- Lu6Cu19Ru4 (F-43m): ML-DFT (r2SCAN) elastic modulus (E) 157 GPa
- Sr3Ca4Cd2Ge3O3 (P6/mmm): ML-DFT (r2SCAN) interband contribution to ε$_2$ at 0.75 eV 2.8
- Ni3Ti(AsO4)4 (Pm): ML-r2SCAN+U shifted to the HSE06 gap birefringence value (Δn) at λ = 589 nm 0.7
- Cs$_2$KAlH$_6$ (P$\bar{3}$m1): ML-DFT (r2SCAN) E$_{CB2}$ − E$_{CB1}$ 1.5 eV
- Co$_3$Nb$_2$O$_8$ (C2/m): ML-DFT (r2SCAN) ΔE(VB1–VB2) 0.03 eV
- MgZnSn (F$\bar{4}$3m): ML-DFT (r2SCAN) magnetic moment 0.00 μB/atom
- PbMnK2I6 (R3): ML-r2SCAN+U+rVV10 shifted to the HSE06 gap Abbe number V$_d$ 12
- TiPd$_3$ (P6$_3$/mmc): ML-DFT (r2SCAN) spin-orbit-corrected cohesive energy E$_{coh}$ 4.9 eV/atom
- ScSiTaO$_6$ (P4$_2$nm): ML-DFT (r2SCAN) largest longitudinal piezoelectric stress constant 0.9 C m⁻²
- B$_2$TeSe$_4$ (R3m): ML-r2SCAN+rVV10 and r2SCAN average energy of the polar longitudinal-optic modes 34 meV
- CePd2Ga2 (P4/nmm): ML-DFT (r2SCAN) reflectance at 633 nm 64 %
- TiTaN$_3$ (Amm2): ML-r2SCAN+SOC r2SCAN band gap with spin-orbit coupling 0.5 eV